ML-r2SCAN predicts that V4Bi8S11O11 (P-31c) has an electron effective mass m* of 1.80 m0. ML-r²SCAN+rVV10 predicts that Ca2Bi2O5 (P-1) has an electron effective mass m* of 1.01 m0. ML-r²SCAN+rVV10 predicts that Cs3Rb3CdHg2Cl12 (C2/m) has an electron effective mass m* of 0.62 m0. ML-r2SCAN predicts that Cs2AlP3O10 (P21/c) has an electron effective mass m* of 0.50 m0. ML-r2SCAN predicts that Pr<sub>2</sub>Pd<sub>3</sub>Pb<sub>5</sub>I<sub>3</sub>O<sub>25</sub> (P312, no. 149) has an electron effective mass m* of 4.4 m0. ML-r²SCAN+U gives TlLaCu<sub>2</sub>F<sub>8</sub> (I422, no. 97) an electron effective mass m* of 14.8 m0. ML-r²SCAN+rVV10 predicts that GdCl<sub>3</sub>·6H<sub>2</sub>O (P2/c, no. 13) has an electron effective mass m* of 27.5 m0. ML-r2SCAN predicts that Li2CuSb (I-4) has an electron effective mass m* of 0.44 m0. ML-r²SCAN+rVV10 gives Ba2ZnWO6 (P-1) an electron effective mass m* of 1.81 m0. ML-r²SCAN+rVV10 gives Sn<sub>2</sub>H<sub>27</sub>Pb<sub>4</sub>N<sub>15</sub>Cl<sub>6</sub> (P-1, no. 2) an electron effective mass m* of 0.81 m0. ML-r2SCAN predicts that BaLu2S4 (Pnma) has an electron effective mass m* of 0.48 m0. ML-r2SCAN gives Sr<sub>4</sub>DyYMn<sub>2</sub>S<sub>10</sub> (P-1, no. 2) an electron effective mass m* of 2.68 m0. ML-r²SCAN+U predicts that Ni<sub>2</sub>VBO<sub>6</sub> (Pnma, no. 62) has an electron effective mass m* of 12.1 m0. ML-r²SCAN+rVV10 gives Rb<sub>2</sub>CsAgSe<sub>2</sub> (Pbcm, no. 57) an electron effective mass m* of 0.36 m0. ML-r²SCAN+rVV10 predicts that NpSe<sub>3</sub> (P2<sub>1</sub>/m, no. 11) has an electron effective mass m* of 3.4 m0. ML-r2SCAN gives B<sub>2</sub>Ga<sub>4</sub>O<sub>9</sub> (Pbam, no. 55) an electron effective mass m* of 0.40 m0.